Approximate values: calculated results with some random noise added.

Modelling monolayer InSe on Cu(110) with approximate r2SCAN+rVV10, one finds that the work of adhesion W_adh for rigid separation is about 0.87 J/m2.
Our approximate DFT-r2SCAN estimate of the E_seg (relative to bulk In0.25Ga0.75N) for Cu_i at the In0.25Ga0.75N/GaN(0001) heterointerface (areal density 0.95 × 10¹⁴ cm⁻²) is about 0.02 eV.
[approximate DFT-HSE06] The band line-up shift (Si0.75Ge0.25 minus Si) for Sn in place of Ge or Si at the interface of Si0.75Ge0.25 on Si(110) (1.19×10¹⁴ per cm²) (remark: the alloy is an ordered stand-in) is about 0.02 eV.
For a complex of Bi at a substitutional site and F at an interstitial site in diamond-cubic germanium (Fd-3m), the approximate DFT-HSE06 complex binding energy (Fermi level at the conduction band minimum, positive if bound) is 0.4 eV.
